Estimated by a model fitted to DFT

estimated r²SCAN+rVV10 gives P63/mmc Zn(0001) on Pm-3n W(100) a work of separation of 3.45 J/m². estimated r²SCAN+rVV10 gives a film of YB4 (110) on SnSe2 (0001) (remark: this method failed a lab check: work of separation) a work of separation of 2.71 J/m². estimated r²SCAN+rVV10 gives a film of PtCoO2 (11-20) on AlSb (100) (remark: this method failed a lab check: work of separation) a work of separation of 1.91 J/m². estimated r²SCAN+rVV10 predicts that a film of SrMg (110) on ZnSe (100) (remark: this method failed a lab check: work of separation) has a work of separation of 1.5 J/m². estimated r²SCAN+rVV10 gives a film of BeO2H2 (001) on TmNiSb (100) a work of separation of 1.07 J/m². estimated r²SCAN+rVV10 gives Pt(001) on V-ended SrVO3(001) (cubic perovskite structure) (remark: this method has passed no lab check, and failed one on pairs that react) a work of separation of 1.67 J/m². estimated r²SCAN+rVV10 gives a film of AlAs (100) on Sr3Sn2O7 (100) a work of separation of 1.5 J/m². estimated r²SCAN+rVV10 predicts that P63/mmc AgCoO2(10-10) on R-3m SrCN2(01-12) has a work of separation of 0.9 J/m².